These calculated values have been blurred a little, so none is exact.

Result for In in the Ni matrix (T = 550 K), approximate DFT (r2SCAN) level, segregation energy at the deepest site: about -0.89 eV.
The valence offset (film less substrate) for the Fd-3m Ge(111)/C2/c Y2SiO5(10-1) heterointerface, according to approximate r²SCAN+rVV10 with HSE06 band edges, is 3.78 eV.
Approximate DFT (r2SCAN) | the Ge/Si(001) heterostructure with an interfacial Ge or Si atom replaced by P (at a coverage of 0.84 × 10¹⁴ atoms cm⁻²) | segregation energy (from the interior of Ge) | about -0.2 eV
The approximate DFT (r2SCAN) result for the binding energy (positive if they attract) (N_O(+1) + N_O(+1) → N_O–N_O(+2)) of the N_O–N_O center in monoclinic HfZrO4 (Pc, monoclinic, alloy in an ordered configuration) is about 3.4 eV.
